# Values estimated by a neural network for possibly hypothetical materials (not calculations)

Within ML-r²SCAN+rVV10, orthorhombic ZrSn2O6 (Pmn2_1) is found to have a cohesive energy per atom of 5.90 eV atom⁻¹. Within ML-r²SCAN, rhombohedral Ti11RuB24 (R-3m) is found to have a cohesive energy per atom of 6.74 eV atom⁻¹. orthorhombic NaSr3(O2)4 (Cmmm) was studied in ML-r²SCAN+rVV10, where its cohesive energy per atom equals 4.22 eV atom⁻¹. cubic In2TlGe (Fm-3m) was studied in ML-r²SCAN, where its cohesive energy per atom equals 2.49 eV atom⁻¹. Within ML-r²SCAN, Cs5TaO4 (Pnma) is found to have a cohesive energy per atom of 4.06 eV atom⁻¹. Within ML-r²SCAN+rVV10, triclinic Li2Nb9Ru2I12Cl21O3 (P-1) is found to have a cohesive energy per atom of 4.13 eV atom⁻¹. Within ML-r²SCAN+rVV10, Y2BiTe3 (P-4m2) is found to have a cohesive energy per atom of 4.39 eV atom⁻¹. Within ML-r²SCAN+rVV10, VMn2Fe2Ga (Amm2) is found to have a cohesive energy per atom of 4.26 eV atom⁻¹. Within ML-r²SCAN+rVV10, monoclinic TbSb3Te6 (P2_1/m) is found to have a cohesive energy per atom of 3.28 eV atom⁻¹. Co5Ir (Amm2) was studied in ML-r²SCAN, where its cohesive energy per atom equals 5.06 eV atom⁻¹. Within ML-r²SCAN, tetragonal Tm2Ir5AlB2 (P4/mbm) is found to have a cohesive energy per atom of 6.95 eV atom⁻¹. Mn2NiSn (I-4m2) was studied in ML-r²SCAN, where its cohesive energy per atom equals 3.71 eV atom⁻¹. monoclinic TlTaWO5F2 (Cm) was studied in ML-r²SCAN+rVV10, where its cohesive energy per atom equals 6.20 eV atom⁻¹. cubic LaPdAl4 (F-43m) was studied in ML-r²SCAN, where its cohesive energy per atom equals 4.22 eV atom⁻¹. monoclinic C16H14I2N2 (P2_1/c) was studied in ML-r²SCAN+rVV10, where its cohesive energy per atom equals 4.93 eV atom⁻¹. hexagonal Y2Ga3Ge3 (P-6m2) was studied in ML-r²SCAN, where its cohesive energy per atom equals 4.04 eV atom⁻¹.